Estimated by a model fitted to DFT

- Pm-3n V3Sn(110) on P63/mmc rhenium(10-10): ML-predicted r2SCAN+rVV10 ideal work of separation (W_sep) 5.94 J m⁻²
- P3121 AlPO4(0001) on I4/mmm Rb2HgO2(101): ML-predicted r2SCAN+rVV10 ideal work of separation (W_sep) 0.57 J m⁻²
- P42/mnm iridium oxide (110) on F-43m cadmium selenide (100): ML-predicted r2SCAN+rVV10 (remark: this method failed a lab check: work of separation) ideal work of separation (W_sep) 1.64 J m⁻²
- F-43m YNiBi(100) on Pm-3m rubidium calcium fluoride (110): ML-predicted r2SCAN+rVV10 ideal work of separation (W_sep) 0.94 J m⁻²
- Fm-3m palladium(100) on P-6m2 molybdenum phosphide (0001): ML-predicted r2SCAN+rVV10 ideal work of separation (W_sep) 5.03 J m⁻²
- Pm-3m TiRe(110) on Pm-3m VRh3(110): ML-predicted r2SCAN+rVV10 ideal work of separation (W_sep) 5.05 J m⁻²
- P4/mmm PdHg(101) on P63/mmc Lu(10-10): ML-predicted r2SCAN+rVV10 ideal work of separation (W_sep) 3.23 J m⁻²
- yttrium(0001) in contact with nickel germanide (011) (MnP type): ML-predicted r2SCAN+rVV10 (remark: this method has passed no lab check, and failed one on pairs that react) separation work 3.25 J m⁻²